Q: What does ML-r²SCAN+rVV10 with HSE06 band edges give for Zr5Al3C (10-11) on a MoSe2 (0001) substrate (remark: this method failed a lab check)?
A: The electron barrier is 0.53 eV.

Task: estimate the ML-r2SCAN result for a neutral vacant B site in monoclinic Nd2B8O15 (P2/c, #13) (B-rich).
Answer: defect formation energy 9.59 eV

Task: estimate the ML-r2SCAN result for a-Co91Zr9 (remark: a learned potential made the glass; the modulus is about 15% above a fully relaxed glass's).
Answer: Young's modulus 151 GPa

Task: estimate the ML-r2SCAN result for Sc2Ti3Mn2 (R3m).
Answer: plasma frequency 1.85 eV

Task: estimate the ML-r2SCAN result for orthorhombic Sr2InGaO5 (Imma, #74).
Answer: static permittivity 15.4

Task: estimate the ML-r2SCAN result for an AuRe electrode on HfO2 (remark: a learned potential made the glass; this method failed a lab check).
Answer: effective work function 4.54 eV

Task: estimate the ML-r2SCAN result for O solute in Ni at 650 K.
Answer: free energy of segregation to grain boundaries -1.30 eV

Task: estimate the ML-r²SCAN+U result for rhombohedral Ca3ZnMnO6 (R3, #146).
Answer: shear modulus 65 GPa

Q: What does ML-r²SCAN with HSE06 band edges give for F-terminated diamond (111) with a Pb overlayer (remark: this method failed a lab check)?
A: The electron barrier is 0.74 eV.

Q: What does ML-r²SCAN+rVV10 give for one germanium and one tellurium atom with their lattice sites swapped in rhombohedral Ge8Te7S (R3m, #160) (charge: 0)?
A: The energy to exchange two nearby atoms is 1.24 eV.

Task: estimate the ML-r²SCAN+rVV10 result for Cu3NbTe4 (P-42m) (at 300 K).
Answer: isotopically pure lattice thermal conductivity 5.2 W/(m K)

Q: What does ML-r2SCAN give for trigonal Sr7Li14CrS15(01-11) surface (P-3m1, #164)?
A: The ionization potential is 2.90 eV.

Task: estimate the ML-r²SCAN+rVV10 on a learned potential's paths result for Zn hopping between interstitial positions in orthorhombic Cs2ZnSiTe4 (Fddd, #70) (ion charge: 2, path: the easiest).
Answer: migration barrier 0.50 eV

Q: What does ML-HSE06 give for Ca2NiSi2O7 (P-421m)?
A: The predicted band gap is 4.90 eV.

Task: estimate the ML model of a dielectric-dependent hybrid + SOC result for a SrTixGe1−xO3 (x = 0.75)/BaTiO3 heterostructure on Ba0.5Sr0.5ZrO3(001) (remark: this method failed a lab check).
Answer: electron barrier from the first layer into the second -0.21 eV

Task: estimate the ML-r²SCAN+rVV10 result for orthorhombic SiF2Te (Amm2, #38).
Answer: energy of formation -2.19 eV per atom